Estimated by a model fitted to DFT

We ran ML-r²SCAN on S migration by the interstitial mechanism in Y3Al5O12 (space group Ia-3d) (garnet, charge +2) and found that its migration barrier is 1.24 eV. We ran ML-HSE on O-vacancy-assisted migration of O-site F in rutile titanium dioxide (q=+1) and found that its migration barrier is 1.85 eV. We ran ML-HSE on Ga interstitial migration in wurtzite beryllium oxide (q=+1) and found that its migration barrier is 0.89 eV. We ran ML-estimated r²SCAN on Br interstitial migration in zinc blende ZnS (q=+3) and found that its migration barrier is 1.11 eV. When Cu interstitial migration in corundum alumina (q=0) is calculated with ML-r²SCAN, the migration barrier is 1.31 eV. We ran ML-predicted r²SCAN on Lu interstitial migration in ordered crystalline IGZO (q=+3) and found that its migration barrier is 1.53 eV. We ran ML-estimated r²SCAN on Si-vacancy-assisted migration of Si-site H in 3C-silicon carbide (q=+1) and found that its migration barrier is 3.05 eV. When P interstitial migration in AlAs (aluminum arsenide) (q=-1) is calculated with ML-r²SCAN, the migration barrier is 0.93 eV. We ran surrogate r²SCAN on Lu migration by the vacancy mechanism in Ge (space group Fd-3m) (diamond-cubic, on Ge's site, paired with a vacancy of Ge, charge 0) and found that its migration barrier is 2.02 eV. We ran estimated r²SCAN on B-vacancy-assisted migration of B-site Mn in zinc blende boron arsenide (q=-3) and found that its migration barrier is 3.64 eV. We ran ML-estimated HSE on Au interstitial migration in Si (silicon) (q=-1) and found that its migration barrier is 0.67 eV. We ran surrogate HSE on Si interstitial migration in ZnO (zinc oxide) (q=0) and found that its migration barrier is 0.98 eV. When Mo interstitial migration in monoclinic zirconia (q=+6) is calculated with surrogate r²SCAN, the migration barrier is 2.23 eV. When Sn interstitial migration in GaSb (gallium antimonide) (q=0) is calculated with ML-r²SCAN, the migration barrier is 0.73 eV. We ran ML-predicted r²SCAN on Fe interstitial migration in α-quartz germanium dioxide (q=+1) and found that its migration barrier is 0.24 eV. We ran ML-r²SCAN on Hf interstitial migration in zircon-type ZrSiO4 (q=+4) and found that its migration barrier is 1.42 eV. When Y-vacancy-assisted migration of Y-site Fe in rhombohedral yttrium oxyfluoride (q=-4) is calculated with ML-HSE, the migration barrier is 2.76 eV. When Zn-vacancy-assisted migration of Zn-site Ta in ZnSe (zinc selenide) (q=-1) is calculated with ML-estimated HSE, the migration barrier is 1.72 eV. When Se interstitial migration in monoclinic hafnium oxide (q=+2) is calculated with surrogate HSE, the migration barrier is 2.65 eV. When Cd-vacancy-assisted migration of Cd-site Hf in CdTe (cadmium telluride) (q=-2) is calculated with ML-estimated HSE, the migration barrier is 1.49 eV. We ran surrogate r²SCAN on Zr interstitial migration in cuprite cuprous oxide (q=+4) and found that its migration barrier is 1.05 eV. When Au-vacancy-assisted migration of Au-site I in Au (gold) is calculated with ML-predicted r²SCAN, the migration barrier is 0.95 eV. We ran surrogate r²SCAN on Cr interstitial migration in InP (indium phosphide) (q=+2) and found that its migration barrier is 0.98 eV. When S interstitial migration in bixbyite yttrium oxide (q=0) is calculated with estimated r²SCAN, the migration barrier is 1.21 eV.